formula & space group & theory & remark & result \\
\hline
amorphous Si68Co32 oxide & - & ML-r2SCAN+rVV10 & a learned potential made the glass & ΔE_form -2.68 eV/atom \\
junction between β-Al₀.₅In₀.₂₅Ga₁.₂₅O₃ and β-AlIn₀.₂₅Ga₀.₇₅O₃, (010) orientation, at the in-plane lattice constant of β-Al₀.₇₅Ga₁.₂₅O₃ & - & an ML model of a dielectric-dependent hybrid + SOC & this method failed a lab check & conduction band step from β-Al₀.₅In₀.₂₅Ga₁.₂₅O₃ to β-AlIn₀.₂₅Ga₀.₇₅O₃ 0.41 eV \\
Sc13NbSiGe17 & Pnma & ML-r²SCAN & - & shear modulus μ 61 GPa \\
BiNbTeBr & R-3m & ML-r2SCAN+rVV10 & - & formation energy per atom -0.56 eV/atom \\